Estimates, from a fitted model

ML-estimated highest Γ-point phonon frequency [cm⁻¹]
Sr3Tl4MoO12 735
V2S2O3 862
Y2MnZnO6 656
CsYH4 1342
LiTiSi2O6 1051
LuPdO3 629
MgCdSe2O6 833
NaBC 1144